Estimates, from a fitted model

ML-estimated fundamental band gap [eV]:
In₂Sc₄Pb₄O₁₃ is 3.1
Ba₂C₃ is 2.4
CuAu2O4 is 1.5
Pb0.15Ba0.85Y2NiO5 is 2.3
K₀.₉₈Rb₀.₀₂SmPdO₃ is 1.7
Y(KS)3 is 3.2
Li₄ErFe₃Te₆Se₂ is 0.29
Cd₂As₃Cl is 1.5
KScTe₂ is 1.7
Cu₀.₇₇Zn₁.₂₃P₂O₇ is 3.3
ZnW₀.₆₉Mo₀.₃₁O₄ is 3.3
Cu0.92Co0.08TiO3 is 2.1
Al₀.₆₇In₀.₃₃N is 3.5
Mn₀.₂Pb₀.₈Te is 0.46
Tl₂Zn₃O₄ is 2.5
Mn₂Tl₂S₇ is 1.6
BiAsS₃ is 1.5
Ag₂Sn₂Hg₃S₈ is 1.7
KGeAsS₅ is 2.4
Cu₂ZnSn₀.₅₄Si₀.₄₆S₄ is 2.0
AuS (gold monosulfide) is 1.1
AgAl0.83In0.17Se2 is 2.3
cubic Sr₀.₀₈Ca₀.₉₂F₂ (Fm-3m) is 11.1
NaHoSe₂ is 3.1